ML estimates (not calculations).

We ran ML-HSE06 hybrid DFT on Ca₃SbI₂Cl in Pm, No. 6 and found that its predicted smallest valence-to-conduction band separation at the same k-point is 2.1 eV. When NaScTe₂ in P3̄m1, No. 164 is calculated with ML-HSE06 hybrid DFT, the predicted smallest valence-to-conduction band separation at the same k-point is 2.2 eV.